Properties predicted by machine learning for known or invented materials (not calculations).

amorphous Zn85Al15 oxide / ML-r2SCAN+rVV10 (remark: a learned potential made the glass) / Young's modulus: 92 GPa
Th3AsN3 (space group R-3, No. 148) / ML-r²SCAN / electronic dielectric permittivity εel (r2SCAN meta-GGA): 9